Rough figures, taken from calculations and perturbed at random

According to approximate HSE06, diffusion of interstitial Mo in yttrium oxyfluoride (R-3m) (rhombohedral, charge state +2) (remark: In r2SCAN the search met a form with two or more host atoms on other elements' sites, 3.9 eV under the path's top; The program warned of excitonic_instability at the lowest form or on the highest hop, so an electronic state may not be the lowest) has a migration barrier (within the (0 0 1) plane) of 4.96 eV.
At the approximate r2SCAN level, diffusion of interstitial Mn in germanium dioxide (P42/mnm) (rutile, charge state +1, unpaired electrons: 4) (remark: At the lowest form or the saddle a carrier is only weakly bound, and spreads over much of the supercell) shows a migration barrier (along [0 0 1]) of 1 eV.
According to approximate HSE06, diffusion of interstitial Ti in boron arsenide (F-43m) (zinc-blende, charge state 0, unpaired electrons: 2) has a migration barrier (in all three dimensions) of 2.82 eV.
At the approximate HSE06 level, migration of the N_O–Va_O pair in beryllium oxide (P63mc) (wurtzite, charge state +1) shows a migration barrier (within the (0 0 1) plane) of 2.64 eV.
According to approximate HSE06, diffusion of interstitial Ar in silicon carbide (F-43m) (3C, charge state 0) has a migration barrier (in all three dimensions) of 1.22 eV.
According to approximate r2SCAN, diffusion of interstitial vanadium in hafnium oxide (P21/c) (monoclinic, charge state +2, unpaired electrons: 3) has a migration barrier (along [1 0 1]) of 2.48 eV.
At the approximate r2SCAN level, Al migration by the interstitial mechanism in Ge (Fd-3m) (diamond-cubic, charge +1) shows a migration barrier (in all three dimensions) of 0.99 eV.
According to approximate r2SCAN, Ga migration by the interstitial mechanism in Al2O3 (C2/m) (θ-phase, charge +1) has a migration barrier (along [0 1 0]) of 0.29 eV.